# A fitted model's guesses for possibly hypothetical materials (not simulated directly)

## Sr4CuMgN2 in Amm2
ML-r2SCAN meta-GGA results
Drude plasma energy ħΩ_p: 2.1 eV

## Al9Si3Pd2Ru2 in F-43m
ML-r2SCAN meta-GGA results
modulus of rigidity: 59 GPa